Compound & Symmetry & Method & Remark & Result \\
\hline
ZnGa$_{4}$S$_{7}$ & P321, #150 & ML-r²SCAN+rVV10 & - & average lattice thermal conductivity κ$_{L}$ at 300 K without isotope scattering (Boltzmann transport equation, r2SCAN) 6.2 W/m-K \\
amorphous In96Mg4 oxide & - & ML-r²SCAN & a learned potential made the glass & static dielectric constant ε$_{0}$ 15.8 \\